Predictions of a model fitted to DFT for known or invented materials (not first-principles results):

LaPt₃B (space group P4mm) was studied in ML-r2SCAN, where its lowest plasma frequency ω_p equals 3.5 eV. Within ML-r2SCAN, Ba₃Sn₄PtAu₅ (space group P4₂/nmc) is found to have a lowest plasma frequency ω_p of 2.9 eV.